Approximate values from a learned model for real and hypothetical materials.

We ran ML-r2SCAN+rVV10 on K$_3$SbTe$_4$ (Cmc2$_1$, orthorhombic) and found that its mean electron effective mass is 0.49 m_e.
When Rb$_{19}$Ge$_6$H$_2$Pb$_3$Cl$_{35}$ (P-1, triclinic) is calculated with ML-r2SCAN+rVV10, the mean electron effective mass is 2.19 m_e.
We ran ML-r2SCAN+rVV10 on CdSrCs$_2$I$_6$ (R3, rhombohedral) and found that its mean electron effective mass is 0.48 m_e.
When Bi$_3$LuN$_2$O$_2$F$_2$ (P2$_1$/m, monoclinic) is calculated with ML-r2SCAN, the mean electron effective mass is 0.44 m_e.
When Mg8Ta2CN10 (Cmcm) is calculated with ML-r2SCAN, the mean electron effective mass is 0.81 m_e.
When K5Na3LaH9Br2 (P21/c) is calculated with ML-r2SCAN+rVV10, the mean electron effective mass is 1.80 m_e.
When C$_{26}$F$_{28}$N$_6$O$_4$S$_2$ (Ccc2, orthorhombic) is calculated with ML-r2SCAN+rVV10, the mean electron effective mass is 8.1 m_e.
We ran ML-r2SCAN on BaNa2V4O12 (C2) and found that its mean electron effective mass is 9.8 m_e.
When Ca30TiAlFe2O35 (P3m1) is calculated with ML-r2SCAN+U, the mean electron effective mass is 2.65 m_e.
We ran ML-r2SCAN+rVV10 on In$_6$Nb$_2$Cs$_{13}$As$_{10}$ (P-1, triclinic) and found that its mean electron effective mass is 4.0 m_e.
When TlSe$_2$ (C2/c, monoclinic) is calculated with ML-r2SCAN+rVV10, the mean electron effective mass is 0.209 m_e.
We ran ML-r2SCAN+rVV10 on Au$_4$Tl$_2$Se$_3$ (Pmmn, orthorhombic) and found that its mean electron effective mass is 0.36 m_e.
When Ba3TaSb3O (P21) is calculated with ML-r2SCAN+rVV10, the mean electron effective mass is 0.93 m_e.
We ran ML-r2SCAN on SrZrF$_6$ (strontium hexafluorozirconate) (Fm-3m, cubic) and found that its mean electron effective mass is 4.0 m_e.
When CoBaTeO$_6$ (C2, monoclinic) is calculated with ML-r2SCAN, the mean electron effective mass is 15.9 m_e.
We ran ML-r2SCAN on ordered Sr$_{1.5}$Ca$_{0.5}$NbMoN$_5$ (Cmc2$_1$, orthorhombic) and found that its mean electron effective mass is 1.24 m_e.
When Zn$_2$Ca$_2$CsAs$_3$ (P1, triclinic) is calculated with ML-r2SCAN+rVV10, the mean electron effective mass is 0.33 m_e.
We ran ML-r2SCAN on La$_4$As$_2$O$_9$ (I4$_1$/a, tetragonal) and found that its mean electron effective mass is 2.04 m_e.
We ran ML-r2SCAN+rVV10 on LaBi3O6 (I-42m) and found that its mean electron effective mass is 0.69 m_e.
When BaI2·6H2O (P321) is calculated with ML-r2SCAN+rVV10, the mean electron effective mass is 0.38 m_e.
We ran ML-r2SCAN+rVV10 on RaGe$_2$Se$_3$ (P-1, triclinic) and found that its mean electron effective mass is 0.51 m_e.
We ran ML-r2SCAN on Al$_5$BO$_5$ (R3, rhombohedral) and found that its mean electron effective mass is 0.53 m_e.
We ran ML-r2SCAN on Mg$_3$K$_2$RbH$_9$ (R-3m, rhombohedral) and found that its mean electron effective mass is 0.44 m_e.
When C$_{17}$H$_{17}$N$_3$Zn (C2/c, monoclinic) is calculated with ML-r2SCAN+rVV10, the mean electron effective mass is 6.1 m_e.
When BeBaGeO$_4$ (P31c, trigonal) is calculated with ML-r2SCAN, the mean electron effective mass is 0.47 m_e.
We ran ML-r2SCAN+rVV10 on C$_{12}$H$_{14}$N$_2$O$_2$S$_4$ (P2$_1$/c, monoclinic) and found that its mean electron effective mass is 4.4 m_e.
We ran ML-HSE06 + SOC on Ga$_8$Ag$_7$NaSe$_8$S$_8$ (P1, triclinic) and found that its mean electron effective mass is 0.191 m_e.
We ran ML-r2SCAN+rVV10 on ordered Cs$_{0.5}$K$_{0.5}$NaSe (P4mm, tetragonal) and found that its mean electron effective mass is 0.274 m_e.
We ran ML-r2SCAN+rVV10 on Sc$_6$Cd$_2$SrO$_{12}$ (P-3, trigonal) and found that its mean electron effective mass is 0.83 m_e.
When PuHIBr (R3m, rhombohedral) is calculated with ML-r2SCAN+rVV10, the mean electron effective mass is 18.9 m_e.
When TiPt$_3$O$_8$ (P6$_3$mc, hexagonal) is calculated with ML-r2SCAN, the mean electron effective mass is 2.13 m_e.
We ran ML-r2SCAN on RbTaP$_2$O$_8$ (P-3, trigonal) and found that its mean electron effective mass is 1.99 m_e.